{"formula": "K2CaP4O12", "sg": "I-4", "case": "Li on Ca's site", "xc": "ML-r²SCAN with HSE06 band edges", "remark": "further charges may be stable", "transition level above valence band (0/-1) [eV]": 2.0}
{"formula": "Ag2Al2CTa2", "sg": "P-3m1, No. 164", "xc": "ML-r2SCAN", "formation energy [eV per atom]": -0.3}
{"formula": "C8Nb3Sc6", "sg": "P-1, No. 2", "xc": "ML-r2SCAN", "resistivity at 300 K [μΩ cm]": 58}
{"formula": "Al7Li12O24Zr7", "sg": "R3m, No. 160", "xc": "ML-r2SCAN", "estimated band gap [eV]": 0.0}
{"formula": "CoH12LaTb2", "sg": "Pmn21, No. 31", "xc": "ML-r2SCAN", "mean lattice thermal conductivity with one isotope of each element at 300 K by the Boltzmann equation in r2SCAN [W/(m K)]": 6}
{"formula": "P42/mnm TaO2(100) on Pm-3m SrTiO3(100), fit 2", "xc": "ML-r²SCAN+rVV10 with HSE06 band edges", "remark": "this method failed a lab check", "electron barrier [eV]": 0.1}
{"formula": "CuGaO8P2", "sg": "P-62m, No. 189", "case": "300 K", "xc": "ML-r²SCAN+U", "isotopically pure lattice thermal conductivity [W/(m K)]": 6}
{"formula": "monolayer tin monoxide on a platinum(110) electrode", "xc": "ML-r²SCAN+rVV10", "unrelaxed work of separation [J/m²]": 3.0}
{"formula": "amorphous B62Hf25H13 at 1.798 g/cm³", "xc": "ML-r²SCAN+rVV10", "remark": "a learned potential made the glass", "formation energy [eV/atom]": -0.4}
{"formula": "film of Ca5Ge3 on SiGe(110)", "xc": "ML-r2SCAN", "interface energy [J/m²]": 0.4}
{"formula": "K2La2Mo2Ni2O9", "sg": "P-1, No. 2", "case": "(101) facet, from the bulk band edges", "xc": "ML-HSE06", "ionization potential [eV]": 3.0}
{"formula": "GdNaO2", "sg": "I41/amd, No. 141", "case": "(100) facet, from the bulk band edges", "xc": "ML-HSE06", "ionization potential [eV]": 5.4}
{"formula": "non-crystalline Ge0.36In0.28Nb0.19Zr0.17O0.897N0.705", "xc": "ML-r²SCAN with HSE06's shift", "remark": "a learned potential made the glass; this method failed a lab check", "estimated Tauc gap [eV]": 2.9}
{"formula": "AlTeBr bilayer", "xc": "ML-r²SCAN+rVV10", "remark": "this method failed a lab check", "work of separation [J/m²]": 0.19}
{"formula": "beryllium telluride (110) covered by cubic hafnium oxide (111)", "xc": "ML-r²SCAN+rVV10 with HSE06 band edges", "valence offset (film less substrate) [eV]": -3.4}
{"formula": "Cu2LaNi2", "sg": "I4/mmm, No. 139", "xc": "ML-r2SCAN", "formation energy [eV per atom]": -0.1}
{"formula": "Cd2HgLi6Se12SiSn2", "sg": "Pmn21, No. 31", "xc": "ML-r²SCAN+rVV10", "bulk modulus [GPa]": 35}
{"formula": "SrGeV2O8", "sg": "C2/c", "case": "(11-1) surface, from the bulk band edges", "xc": "ML-r²SCAN+U", "ionization potential [eV]": 8.3}
{"formula": "Ag8Cr7O8SbSe8", "sg": "C2, No. 5", "xc": "ML-r²SCANh", "formation energy [eV per atom]": -1.1}
{"formula": "GaPd2SnSr", "sg": "P4/nmm, No. 129", "xc": "ML-r2SCAN", "plasma frequency [eV]": 4.8}
{"formula": "TiGa3(001) deposited on Bi2Se3O10(110)", "xc": "ML-r²SCAN+rVV10 with HSE06 band edges", "remark": "this method failed a lab check", "electron barrier [eV]": 1.4}
{"formula": "LaMnO4", "sg": "P21/c", "xc": "ML-r²SCAN+U", "shear modulus [GPa]": 42}
{"formula": "Pd6SnSb2", "sg": "P-62m", "xc": "ML-r2SCAN", "bulk modulus [GPa]": 139}
{"formula": "In0.375Al0.625As0.8125P0.1875/In0.875Al0.125As0.1875P0.8125 on InP(001)", "xc": "ML-HSE06 + SOC", "remark": "this method failed a lab check", "electron barrier from the first layer into the second [eV]": -0.4}